Estimates, from a fitted model

For each compound: ML-estimated Debye temperature θ_D [K]; ML-estimated formation enthalpy per atom [eV/atom]
Cs3YTaIn3S10: 189, -1.33
Ba2Bi9InS3Te10: 155, -0.52
Ag2CdI4: 91.0, -0.52
Eu2Pt2O7: 367, -2.00
Lu0.89Sc0.11NbSi: 316, -0.69
LaGa2Rh3: 389, -0.82
TmSiIr: 318, -1.12
CeMo4As12: 364, -0.42
Ga5TePt: 243, -0.41
tetragonal GdRhSi3 (I4mm): 365, -0.80
PrRh4Si12: 471, -0.53
P2F6: 160, -2.43
YbMg2B2: 409, -0.29
GdMgCu4: 284, -0.21
Ge3KPt: 261, -0.37
Mn0.98Fe0.02NiGe: 374, -0.32
Ca0.93Ni0.07O: 634, -3.11
Ta2CO: 399, -1.38
ScPb2Bi: 121, -0.40
SrBi2O4: 201, -1.82
TiGeSe3: 219, -0.84
Lu0.39Sc0.61MnSi: 410, -0.66
SrRh4B4: 467, -0.53
cubic Au0.108Pb0.952Pd2.832Rh0.108 (Pm-3m): 237, -0.29
tetragonal BaGe4Ga8 (I4/mmm): 257, -0.18
V0.24Nb0.76: 277, -0.03
Yb2HgS4: 206, -1.57
Ga2S0.15Te2.85: 196, -0.56
La2TiSi: 218, -0.51
ordered Ge0.5Si0.5Cu: 357, -0.02
YCo2Ga: 333, -0.43
Mo3Ni: 425, -0.02